Rough figures, taken from calculations and perturbed at random.

The approximate HSE06 barrier to long-range migration in three dimensions for migration of the Br interstitial in TeZn (singly negative) is about 0.9 eV.
The entry for the interface of InAsSb (Sb content 62.5%) with InGaSb (In content 43.75%) on In0.4375Ga0.5625Sb(001) (remark: a layer has next to no gap) records the approximate HSE06+SOC electron barrier from InAs0.375Sb0.625 into In0.4375Ga0.5625Sb as 0.4 eV.
The value we adopt for the approximate r2SCAN with HSE06 band edges p-type Schottky barrier height of c-BN(110) covered by Ti2Pd (remark: this method failed its lab check) is 2.65 eV.
For migration of the Zn interstitial in hexagonal BN (P63/mmc, doubly positive), the (0 0 1) in-plane migration barrier expected from approximate r2SCAN is about 0.42 eV.
The approximate HSE06 E_bind for B_Ga^× + Mg_Ga′ -> (B_Ga-Mg_Ga)′ (isolated defects minus complex) for a Mg_Ga-B_Ga pair in GaN is about 0.52 eV.
When C_Ge or C_Si at the Ge/Si0.25Ge0.75(001) heterointerface (1.59×10¹⁴/cm²) (remark: the alloy is an ordered stand-in) is treated with approximate HSE06, the dopant energy in bulk Ge relative to bulk Si0.25Ge0.75 is 0.09 eV.
The value we adopt for the approximate r2SCAN (+1/0) defect level above the top of the valence band of Ba on Hf's site next to Sn on Hf's site in monoclinic HfO2 (P21/c) (remark: the host may rearrange around Ba_Hf–Sn_Hf(+1); a lower state of Ba_Hf–Sn_Hf(+1) may be missing; the host may rearrange around Ba_Hf–Sn_Hf(0)) is about 0.02 eV.
The approximate HSE06 data give the E_bind for Fermi energy at the conduction band edge (isolated defects minus complex) for a P_Si-C_Si pair in beta-N4Si3 (remark: C_Si–P_Si(-5) can rearrange into a lower defect; C_Si–P_Si(-5) has rearranged away from the named sites; the host may rearrange around C_Si–P_Si(-5); C_Si–P_Si(-5) may not be converged; some electrons of C_Si–P_Si(-5) may be the host's own; C_Si(-4) can rearrange into a lower defect; some electrons of C_Si(-4) may be the host's own; C_Si(-4) may not be converged; some electrons of P_Si(-3) may be the host's own) as -0.18 eV.
Evaluating the minimum computed energy of the pair at 4.5 Å relative to the pair at its shortest separation (total charge 0) for a N_O-F_O pair in c-In2O3 with approximate r2SCAN gives 0.1 eV.
System: a bilayer with SnS on top of BiI3 (remark: this method failed a lab check: barrier for holes); functional: approximate r2SCAN+rVV10 with HSE06 band edges; hole barrier from BiI3 into SnS: -1.9 eV.
Going by approximate r2SCAN+rVV10 with HSE06 band edges, the hole barrier from MoS2 into YOBr for YOBr on MoS2 (remark: this method failed a lab check: barrier for holes) should be about 2.0 eV.
The table lists the approximate HSE06 metastable (-1/-2) defect level above the top of the valence band for N on S's site next to P on S's site in 2H-MoS2 (P63/mmc) (remark: N_S–P_S(-2) has its parts in two layers) as about 0.43 eV.
Next is migration of the Br interstitial in hexagonal La2O3 (P-3m1, singly positive), where approximate r2SCAN puts the (0 0 1) in-plane migration barrier at 2.45 eV.
Approximate HSE06 puts the metastable (+1/0) defect level below the bottom of the conduction band for a V_Ti-V_O pair in anatase (O2Ti) (remark: the host may rearrange around v_O–v_Ti(+1); the host may rearrange around v_O–v_Ti(0)) at 1.6 eV.
For the hole barrier from YScO3 into Sb2Te3 of YScO3(110) (Pnma)/Sb2Te3(0001) (R-3m), approximate r2SCAN+rVV10 with HSE06 band edges yields -1.86 eV.
System: a Σ11(113) GB in Rh with substitutional B at the compressed site; functional: approximate r2SCAN; per-defect segregation energy: about -0.3 eV.
What does approximate HSE06 give for the barrier to long-range migration in three dimensions of the N–vacancy pair moving on the O sublattice in bixbyite O3Sc2 (Ia-3, singly positive)? 1.4 eV.
